Predictions of a model fitted to DFT for known or invented materials:

| compound | symmetry | method | result |
|---|---|---|---|
| PdY4 | C2/m, no. 12 | ML-DFT-r2SCAN | ħω_p (r²SCAN) 1.93 eV |
| TaTi7Mn2Ge4Os10 | P-31m, no. 162 | ML-DFT-r2SCAN | unscreened plasma frequency 2.07 eV |
| HfOsB2 | P3m1 | ML-DFT-r2SCAN | unscreened plasma frequency 3.08 eV |
| ZnCo4Nb3 | P4/mmm, no. 123 | ML-DFT-r2SCAN | unscreened plasma frequency 3.18 eV |
| Ga3Ni4Sr2Si | P-4m2, no. 115 | ML-DFT-r2SCAN | unscreened plasma frequency 4.29 eV |
| Ta17Mn12W3 | P-3m1 | ML-DFT-r2SCAN | unscreened plasma frequency 2.48 eV |
| Hf2Sc3NbB6C3 | P31m | ML-DFT-r2SCAN | unscreened plasma frequency 3.33 eV |
| Au2Pd6Zn | P-3m1, no. 164 | ML-DFT-r2SCAN | unscreened plasma frequency 4.88 eV |
| Pd9CrHf2 | P4/mmm, no. 123 | ML-DFT-r2SCAN | unscreened plasma frequency 3.10 eV |
| Ag12Hf | Im-3, no. 204 | ML-DFT-r2SCAN | unscreened plasma frequency 4.15 eV |
| IrY4Se2S | Pmm2, no. 25 | ML-r2SCAN+rVV10 | unscreened plasma frequency 2.70 eV |
| Hf6N5 | C2/m, no. 12 | ML-r2SCAN+rVV10 | unscreened plasma frequency 3.97 eV |
| LaBaSb | F-43m, no. 216 | ML-DFT-r2SCAN | unscreened plasma frequency 2.24 eV |
| Zn2Au4CuSc | R-3m, no. 166 | ML-DFT-r2SCAN | unscreened plasma frequency 6.02 eV |
| Sc3Y5As8 | R-3m, no. 166 | ML-DFT-r2SCAN | unscreened plasma frequency 1.95 eV |
| GaSnTe | R-3m | ML-DFT-r2SCAN | unscreened plasma frequency 1.20 eV |